Task: estimate the ML-r²SCAN+rVV10 with HSE06 band edges result for In(101) on top of MgF₂(101).
Answer: electron barrier 2.68 eV

Q: What does ML-r²SCAN+rVV10 with HSE06 band edges give for the Li₂ZrF₆(10-11)/InP(100) interface?
A: The valence offset (film less substrate) is -6.53 eV.

Task: estimate the ML-r²SCAN+rVV10 with HSE06 band edges result for Co(0001) on top of Sr-terminated SrHfO₃(101).
Answer: electron barrier 2.34 eV

Task: estimate the ML-DFT (r2SCAN) result for Zr₁₂Ti₁₄V₇As₂C₃₁ (space group Cmc2₁, No. 36).
Answer: shear modulus 165 GPa